Ca2Pd4Sn3Sb (P-4m2) by ML-DFT (r2SCAN) => permittivity at 633 nm (ε1) -11